{"compound": "Zr (zirconium)", "space_group": "P63/mmc, no. 194", "system": "dilute-limit V incorporation", "method": "ML-DFT (r2SCAN)", "solution energy referenced to the solute's elemental chemical potential [eV]": 0.63}
{"compound": "CdAl2Se4 (2L)", "method": "ML-r2SCAN+rVV10", "remark": "this method failed a lab check", "work of adhesion (Wad) [J/m2]": 0.257}